Estimated by a model fitted to DFT

- 3C-SiC, complex of P at a Si site and Se on the Si site: estimated HSE06 charge-conserving binding energy for P_Si(+1) + Se_Si(+1) + 2 e⁻ → P_Si–Se_Si(0) 0.08 eV
- monoclinic HfO2, In in place of one Hf atom beside C substituting for Hf: ML-predicted HSE06 complex binding energy, C_Hf(-4) + In_Hf(-1) → C_Hf–In_Hf(-5) -0.42 eV